Estimated by a model fitted to DFT

We ran ML-HSE06 on Sc occupying one Hf site and the Co_i defect side by side in monoclinic HfO2 (remark: shallow levels aren't counted) and found that its ε(-1/-2) − E_V is 5.3 eV.

When the nearest-neighbour pair of Mn at an interstitial site and the Ge_Al substitutional defect in theta-Al2O3 is calculated with ML-predicted HSE06 (remark: shallow levels aren't counted), the location of ε(+3/+2) above the valence band edge is 2.1 eV.

When interstitial iron beside fluorine substituting for carbon in 4H-SiC (P63mc) is calculated with ML-predicted HSE06 (remark: shallow levels aren't counted), the energy of the 0/-1 transition above the valence band top is 2.85 eV.